Rough figures, taken from calculations and perturbed at random

o-hafnia in Pca2₁, Si at the Hf position (Si_Hf)
functional: approximate hybrid DFT (HSE06)
(-1/-2) thermodynamic transition level above the valence band edge: 5.61 eV